Estimates, from a fitted model

Columns: ML-estimated band gap [electronvolts]; ML-estimated incompressibility [GPa]
Sb$_2$Se$_{2.71}$S$_{0.29}$: 1.17, 29.6
Zn$_3$DyP$_3$: 0.78, 75
GaAs0.82Sb0.18: 0.98, 70
GdNaBaS$_3$: 3.47, 46.6
BiLiRb$_2$Cl$_6$: 3.33, 20.0
K$_2$SiSb$_2$Se$_6$: 1.68, 18.8
Cu$_5$HgO$_6$: 1.45, 97
Pb$_3$Tl$_4$Cl$_4$O$_4$F$_4$: 2.80, 44.1
Pb$_2$GaCaLiF$_{10}$: 6.04, 59
Nb$_2$BaAs$_2$O$_{11}$: 3.37, 54
SnK$_2$GeBr$_6$: 2.44, 13.5
C6N9Tb (Cmcm): 4.36, 35.8
Ag$_2$GeHgS$_4$: 1.82, 55
BiNdOSSe: 0.57, 67
Cs$_3$NaW$_2$O$_8$: 5.30, 27.8
GaTe$_{0.37}$Se$_{0.63}$: 1.78, 34.2
Ni4O3: 2.09, 179
HfSrNa$_2$S$_4$: 3.43, 40.7
Na$_{0.25}$Ag$_{0.75}$SbO$_3$: 2.59, 135
Sr$_3$Ga$_{0.4}$P$_4$In$_{1.6}$: 1.44, 51
K$_6$Ta$_{2.21}$Nb$_{1.79}$S$_{22}$: 1.94, 19.6
Rb0.08Cs1.92CoS2: 2.26, 21.4
K4Gd3Ag5Sb6: 0.54, 36.1
In$_{1.7}$Cu$_{0.6}$Te$_{2.4}$: 0.90, 35.4